Estimated by a model fitted to DFT

When fcc Pt(111)/hexagonal Ru₇B₃(101̄0) is calculated with surrogate r2SCAN+rVV10, the work of separation is 4.17 J/m².
When tetragonal Mo₂B(001)/fluorite CaF₂(110) is calculated with surrogate r2SCAN+rVV10 (remark: this method failed a lab check: work of separation), the work of separation is 0.77 J/m².
We ran surrogate r2SCAN+rVV10 on L12 VIr₃(111)/wolframite InNbO₄(010) (remark: this method failed a lab check: work of separation) and found that its work of separation is 1.93 J/m².
When cuprite Cu₂O(110)/chalcopyrite CuAlTe₂(110) is calculated with surrogate r2SCAN+rVV10, the work of separation is 1.21 J/m².
We ran surrogate r2SCAN+rVV10 on pyrite-type PdSb₂(111)/β-Ta₂N(0001) and found that its work of separation is 3.41 J/m².
When rhombohedral PtTe(0001)/fcc Ni(111) is calculated with surrogate r2SCAN+rVV10, the work of separation is 2.06 J/m².
When P63/mmc Os(0001) on P63/mmc SrCuAs(0001) is calculated with surrogate r2SCAN+rVV10 (remark: this method failed a lab check: work of separation), the work of separation is 1.36 J/m².
We ran surrogate r2SCAN+rVV10 on Pnma BeAl2O4(100) on R-3m Th3N4(0001) and found that its work of separation is 2.23 J/m².
When hexagonal AlB₂(101̄2)/hexagonal Hf(101̄0) is calculated with surrogate r2SCAN+rVV10, the work of separation is 4.26 J/m².
We ran surrogate r2SCAN+rVV10 on cubic HoTl(100)/hexagonal MoTe₂(0001) (remark: this method failed a lab check: work of separation) and found that its work of separation is 1.39 J/m².
When P6/mmm ThNi2(10-10) on I41/amd YSi2(001) is calculated with surrogate r2SCAN+rVV10, the work of separation is 4.37 J/m².
When C15 ZrW₂(110)/cubic SrPd₂(110) is calculated with surrogate r2SCAN+rVV10, the work of separation is 3.98 J/m².